| formula | method | predicted bandgap of Hg0.125Zn0.875Se [eV] |
|---|---|---|
| In0.125Ga0.875As0.8125P0.1875/HgZnSe (Hg fraction 0.125) interface, pseudomorphic on GaAs(001) | ML-HSE06 with spin–orbit coupling | 1.84 |